crystal, symmetry, method, result
Sc2IrZn3Ge4, No. 115, ML-r2SCAN, density of states at the Fermi level with spin-orbit coupling 0.374 per eV per atom
Tl2BiSc5Te10, No. 12, ML-HSE06, total magnetic moment per atom 0.000 μB/atom